Estimates for ideal, clean interfaces

Ga(010)/YB2(10−11) (aluminium diboride structure) interface
functional: ML-estimated r2SCAN+rVV10
remark: this method has passed no lab check, and failed one on pairs that react
work of separation: 2.42 J/m²

Cu2CdSnTe4(001) (I-42m) on an InI(001) (Cmcm) substrate
functional: ML-estimated r2SCAN+rVV10
work of separation: 0.3 J/m²

Sn(110) (I4_1/amd) on a TaMoN(001) (P4/nmm) substrate
functional: ML-estimated r2SCAN+rVV10
work of separation: 1.36 J/m²

Fm-3m K2PtCl6(100) on Cmcm InI(010)
functional: ML-estimated r2SCAN+rVV10
work of separation: 0.21 J/m²

Pt2Te3(0001) (R-3m) on a KPrO2(0001) (R-3m) substrate
functional: ML-estimated r2SCAN+rVV10
remark: this method failed a lab check: work of separation
work of separation: 0.34 J/m²

Fe3Al(110) (Fm-3m) on a Co2MnSi(110) (Fm-3m) substrate
functional: ML-estimated r2SCAN+rVV10
work of separation: 5.19 J/m²

YAlO3(100) (Pnma) on a Gd2O3(110) (Ia-3) substrate
functional: ML-estimated r2SCAN+rVV10
work of separation: 1.95 J/m²

BiI3(01-12) (R-3) on a Si(110) (Fd-3m) substrate
functional: ML-estimated r2SCAN+rVV10
work of separation: 1.12 J/m²